Surrogate-model predictions

## PaAs₂(001)/KCl(100) stack
ML-r2SCAN+rVV10 results
remark: this method failed a lab check: work of separation
work of separation (WoS): 0.28 J m-2

## ZrGeO₄(112)/ThSiO₄(100) stack
ML-r2SCAN+rVV10 results
work of separation (WoS): 2 J m-2

## hexagonal YSi₂(101̄0)/IrAs₃(110) stack
ML-r2SCAN+rVV10 results
remark: this method failed a lab check: work of separation
work of separation (WoS): 2.04 J m-2

## Cu(001) coating on HfSiO₄(100) (zircon structure)
ML-r2SCAN+rVV10 results
remark: this method failed a lab check: a work of adhesion's change between two substrates
interfacial cleavage energy: 0.92 J m-2

## Pm-3m Ni3Si(100) on P4/nmm SnO(001)
ML-r2SCAN+rVV10 results
remark: this method failed a lab check: work of separation
work of separation (WoS): 2.1 J m-2

## Im-3m Ta(110) on P63/mmc Ti3Al(10-10)
ML-r2SCAN+rVV10 results
work of separation (WoS): 4.28 J m-2

## CoSi₂(110)/RbSmSe₂(101̄4) stack
ML-r2SCAN+rVV10 results
remark: this method failed a lab check: work of separation
work of separation (WoS): 0.87 J m-2

## CuZn(110) on SiC(110) (zinc blende structure)
ML-r2SCAN+rVV10 results
remark: this method failed its lab check
interfacial cleavage energy: 2.49 J m-2

## P4/mmm FePd(001) on Pnma PtSi(011)
ML-r2SCAN+rVV10 results
work of separation (WoS): 3.3 J m-2

## P-3m1 Ta2C(01-11) on Cmmm Ta5B6(111)
ML-r2SCAN+rVV10 results
work of separation (WoS): 4.01 J m-2

## P-3m1 Ag2F(01-11) on Pm-3m Pd3Sn(100)
ML-r2SCAN+rVV10 results
work of separation (WoS): 2 J m-2

## Ag₃AsSe₃(112̄0)/MoO₃(100) stack
ML-r2SCAN+rVV10 results
work of separation (WoS): 0.3 J m-2

## Ta₃AlC₂(0001)/HfN(100) stack
ML-r2SCAN+rVV10 results
work of separation (WoS): 2.91 J m-2

## Mo₅Si₃(110)/LiPd(0001) stack
ML-r2SCAN+rVV10 results
work of separation (WoS): 3.67 J m-2

## Al₃Sc(111) coating on SnO₂(100) (rutile structure)
ML-r2SCAN+rVV10 results
remark: this method failed a lab check: a work of adhesion's change between two substrates
interfacial cleavage energy: 3.71 J m-2

## LiPd(101̄0)/TaON(100) stack
ML-r2SCAN+rVV10 results
remark: this method failed a lab check: work of separation
work of separation (WoS): 1.55 J m-2

## Ti₃O(101̄0)/Ba₂ZrS₄(001) stack
ML-r2SCAN+rVV10 results
remark: this method failed a lab check: work of separation
work of separation (WoS): 1.78 J m-2

## In(101)/MnTiO₃(0001) stack
ML-r2SCAN+rVV10 results
remark: this method failed a lab check: work of separation
work of separation (WoS): 0.88 J m-2

## Pm-3m HoTl(110) on Fd-3m YIr2(110)
ML-r2SCAN+rVV10 results
work of separation (WoS): 3.58 J m-2

## Ni(001) on Ta-ended Ta2B(001) (CuAl2 structure)
ML-r2SCAN+rVV10 results
remark: this method has passed no lab check, and failed one on pairs that react
interfacial cleavage energy: 5.44 J m-2

## PtSb(101̄0)/MgS(100) stack
ML-r2SCAN+rVV10 results
remark: this method failed a lab check: work of separation
work of separation (WoS): 0.28 J m-2

## PtGe(001)/tetragonal BaTiO₃(100) stack
ML-r2SCAN+rVV10 results
remark: this method failed a lab check: work of separation
work of separation (WoS): 1.27 J m-2

## RuAl(110) coating on B-terminated NbB₂(0001) (aluminium diboride structure)
ML-r2SCAN+rVV10 results
remark: this method has passed no lab check, and failed one on pairs that react
interfacial cleavage energy: 4.31 J m-2

## I4/mmm La2BiO2(101) on Fd-3m YNi2(110)
ML-r2SCAN+rVV10 results
work of separation (WoS): 2.37 J m-2

## Ag(100)/Cu₃Au(100) stack
ML-r2SCAN+rVV10 results
work of separation (WoS): 2.75 J m-2

## MoP(101̄0)/RbCaF₃(100) stack
ML-r2SCAN+rVV10 results
remark: this method failed a lab check: work of separation
work of separation (WoS): 0.38 J m-2

## Ac(100)/Ir₃Ge₇(100) stack
ML-r2SCAN+rVV10 results
work of separation (WoS): 2.64 J m-2

## MgB₂(101̄1)/Y₅Ge₃(101̄0) stack
ML-r2SCAN+rVV10 results
work of separation (WoS): 2.78 J m-2

## V₂AlC(0001)/TiO₂(100) (P4₂/mnm) stack
ML-r2SCAN+rVV10 results
remark: this method failed a lab check: work of separation
work of separation (WoS): 2.74 J m-2

## BaMg₂Bi₂(0001)/InGaAs₂(100) [zincblende (110)] stack
ML-r2SCAN+rVV10 results
work of separation (WoS): 0.8 J m-2

## ZrRu(100)/Zr₂Si(001) stack
ML-r2SCAN+rVV10 results
work of separation (WoS): 5.39 J m-2

## C2/m TaAs2(20-1) on Fm-3m Co2FeAl(100)
ML-r2SCAN+rVV10 results
work of separation (WoS): 3.16 J m-2